These calculated values have been blurred a little, so none is exact

[approximate r2SCAN] rutile GeO2, Ga on the Ge site paired with a Ge vacancy carrying total charge -5 (remark: The guest and the vacancy have formal charges of one sign, so they may repel, and be kept together only by the definition): activation energy for migration (along [1 -1 0]) = 2.56 eV
[approximate r2SCAN] HfO2 [P21/c], interstitial S diffusion, monoclinic, charge -2 (remark: r2SCAN's barrier changed by +0.62 eV from the smaller supercell to the larger, so it may not be converged in the cell's size; The r2SCAN search in 240 sites also met a path whose top is at only about 1.2 eV): kinetic barrier to long-range diffusion (within the (1 0 0) plane) = 2.18 eV
[approximate r2SCAN] CaF2 [Fm-3m], H_int in charge state +1, fluorite-type: migration energy (in all three dimensions) = 0.59 eV
[approximate r2SCAN] GaSb [F-43m], migration of interstitial Fe, zinc-blende, charge +1, unpaired electrons: 3 (remark: The search reached its limit of time before it had tried every likely hop, so a lower path is likelier than usual; The lowest form's or the saddle's largest moves, in the smaller cell and then in HSE06, add up to over 0.8 Å, so HSE06's value is less sure): hopping barrier for long-range diffusion (in all three dimensions) = 0.09 eV
[approximate HSE06] ZrO2, Cl_O bound to a nearest-neighbour O vacancy with charge +1, monoclinic (remark: At the highest saddle the closed shell isn't the lowest electronic state): diffusion barrier (within the (1 0 0) plane) = 2.43 eV
[approximate HSE06] zinc-blende AlAs, In in interstitial configuration in the +1 charge state: hopping barrier for long-range diffusion (in all three dimensions) = 0.88 eV
[approximate r2SCAN] YOF [R-3m], +1 state of interstitial K, rhombohedral: migration energy (within the (0 0 1) plane) = 2.63 eV
[approximate HSE06] 4H-SiC, Pt(i) in the +2 charge state: kinetic barrier to long-range diffusion (within the (0 0 1) plane) = 2.3 eV
[approximate HSE06] MgO [Fm-3m], Cu hopping via vacancies, rock-salt, on Mg's site, paired with a vacancy of Mg, charge -2, unpaired electrons: 1 (remark: The lowest form has the vacancy as far from the guest as the definition allows, so they may repel, and be kept together only by the definition): migration barrier (in all three dimensions) = 1.93 eV
[approximate r2SCAN] zinc-blende ZnS, Cl on interstitial sites carrying total charge -1: energy barrier for diffusion (excluding formation) (in all three dimensions) = 0.29 eV
[approximate r2SCAN] silicon, vacancy-mediated Ga_Si (V_Si partner) in charge state 0, unpaired electrons: 1: migration barrier (in all three dimensions) = 1.28 eV
[approximate r2SCAN] WSe2 [P63/mmc], interstitial Fe diffusion, bulk 2H, charge 0, unpaired electrons: 2: kinetic barrier to long-range diffusion (within the (0 0 1) plane) = 1.05 eV
[approximate HSE06] ZnO [P63mc], As interstitial, q = +3, wurtzite (remark: In r2SCAN a form with the displaced host atom further from the guest, or the host further rearranged, lies up to 0.4 eV below the lowest compact form): rate-limiting migration barrier (within the (0 0 1) plane) = 0.68 eV
[approximate HSE06] SnO [P4/nmm], migration of interstitial N, tetragonal, charge -1 (remark: In r2SCAN a form with the displaced host atom further from the guest, or the host further rearranged, lies up to 0.5 eV below the lowest compact form): rate-limiting migration barrier (within the (0 0 1) plane) = 1.38 eV
[approximate r2SCAN] In2O3 [Ia-3], interstitial Cu diffusion, bixbyite, charge +1: migration energy (in all three dimensions) = 0.45 eV
[approximate r2SCAN] Cu2O [Pn-3m], interstitial fluorine diffusion, cuprite, charge -1 (remark: The lowest form's or the saddle's largest moves, in the smaller cell and then in HSE06, add up to over 0.8 Å, so HSE06's value is less sure): energy barrier for diffusion (excluding formation) (in all three dimensions) = 0 eV
[approximate HSE06] Ga2O3 [C2/m], Ta migration by the interstitial mechanism, β-phase, charge +5 (remark: In r2SCAN a form with the displaced host atom further from the guest, or the host further rearranged, lies up to 0.3 eV below the lowest compact form; The r2SCAN search in 240 sites also met a path whose top is at only about 1.6 eV): migration barrier (along [0 1 0]) = 1.85 eV
[approximate HSE06] ZnSe, 0 state of diffusing Ge interstitials, zinc-blende: migration energy (in all three dimensions) = 0.7 eV
[approximate HSE06] tetragonal SrTiO3, S on interstitial sites in the +2 charge state: migration barrier (in all three dimensions) = 1.1 eV
[approximate r2SCAN] β-Si3N4, Al on interstitial sites [+3]: activation energy for migration (along [0 0 1]) = 0.16 eV
[approximate r2SCAN] AlN [P63mc], Sc_Al-V_Al pair in charge state -3, wurtzite: migration barrier (within the (0 0 1) plane) = 2.74 eV
[approximate r2SCAN] WS2, Fe_i in the 0 charge state, bulk 2H, unpaired electrons: 2: migration energy (within the (0 0 1) plane) = 0.58 eV
[approximate r2SCAN] GaP, N on P moving with a neighbouring V_P [-1], zinc-blende: hopping barrier for long-range diffusion (in all three dimensions) = 2.37 eV
[approximate r2SCAN] α-Al2O3, Ni on interstitial sites in charge state 0: activation energy for migration (in all three dimensions) = 2.06 eV